Predictions of a model fitted to DFT for materials that may not exist (not first-principles results)

compound; space group; case; functional; remark; result
In10CoAg3Pd18Au4; P3m1; -; ML-DFT (r2SCAN); -; bulk modulus B 141 GPa
monoclinic BaBeB4O8; P2_1; -; ML-DFT (r2SCAN); -; bulk modulus B 143 GPa
LiAg2VS4; Pmn21; -; ML-DFT (r2SCAN); -; ΔE_f -0.74 eV per atom
SrV on top of Al2O3, with 4.5 O/nm² at the interface; -; -; ML-DFT (r2SCAN); "a learned potential made the glass; this method failed a lab check"; eWF 3.11 eV
Ag3NiF7; Cc; -; ML-r²SCAN+U; -; ΔE_f -1.51 eV per atom
orthorhombic Mn3Sb4; Cmmm; -; ML-DFT (r2SCAN); -; plasma frequency 4.19 eV
tetragonal Y21Cr12Mo6Pd9C10; P4/nmm; -; ML-DFT (r2SCAN); -; plasma frequency 1.67 eV
Cu2O (111) (Pn-3m) on a LaCuOS (001) (P4/nmm) substrate, coincidence cell 3; -; -; ML-r²SCAN+rVV10 with HSE06 band edges; -; valence band offset E_v(film) − E_v(substrate) -0.11 eV
GeSbSe glass (atomic ratio Ge:Sb:Se = 36:15:49); -; -; ML-r²SCAN+rVV10; a learned potential made the glass; E_form -0.11 eV per atom
rhombohedral Zr4GaC2; R-3m; -; ML-DFT (r2SCAN); -; plasma frequency 3.50 eV
Bi3Ta on top of HfO2; -; -; ML-DFT (r2SCAN); a learned potential made the glass; unrelaxed interfacial separation energy per unit area 0.26 J m-2
film of ErPt2 on AlGaN2 (000-1); -; -; ML-DFT (r2SCAN); -; interfacial energy 1.29 J m-2
orthorhombic cadmium silicon diphosphide (CdSiP2); Pna2_1; P vacancy defect; ML-r²SCAN with HSE06 band edges; further charges may be stable; transition level ε(+1/0) measured from the VBM 0.88 eV
SrTiO3–LaAl0.5Sc0.5O3 heterointerface, (001) orientation, at the in-plane lattice constant of BiScO3; -; -; an ML model of a dielectric-dependent hybrid with spin–orbit coupling; this method failed a lab check; valence band offset E_v(first layer) − E_v(second layer) 0.44 eV
VN (100) (Fm-3m) contact to Pr2O2Se (01-11) (P-3m1); -; -; ML-r²SCAN+rVV10 with HSE06 band edges; "this method failed a lab check; 4f levels left out"; φ_Bn 1.15 eV
BaCu on top of ZrO2; -; -; ML-DFT (r2SCAN); "a learned potential made the glass; this method failed a lab check"; eWF 3.56 eV
film of Sc2Pt on AlN (10-10); -; -; ML-DFT (r2SCAN); -; interfacial energy 1.04 J m-2
monoclinic SrCuSi2O6; P2_1/c; -; ML-hybrid DFT (HSE06); -; high-frequency relative permittivity 2.90
triclinic MgAlCdCuTe4; P-1; -; ML-hybrid DFT (HSE06); -; estimated E_gap 2.19 eV
In0.9375Ga0.0625As0.875Sb0.125–ZnSe heterointerface, (001) orientation, at the in-plane lattice constant of GaSb; -; -; ML-HSE06 with spin–orbit coupling; this method failed a lab check; valence band offset E_v(first layer) − E_v(second layer) 0.65 eV
largely disordered Nb3Cd on top of ZrO2, with 2 O/nm² at the interface; -; -; ML-DFT (r2SCAN); a learned potential made the glass; unrelaxed interfacial separation energy per unit area 3.21 J m-2
orthorhombic Y12SrAl3; Fddd; -; ML-DFT (r2SCAN); -; estimated E_gap 0.00 eV
P4/mmm MnPt(110) on Fm-3m KF(100); -; -; ML-r²SCAN+rVV10; this method failed a lab check; work of separation W_sep 0.56 J m-2
monoclinic AuIrS2; C2/c; H in an interstitial position; an ML model of the study of a defect (r²SCAN+rVV10, against HSE06's band edges); further charges may be stable; E_form (mid-gap Fermi level, growth conditions favoring the defect) 1.51 eV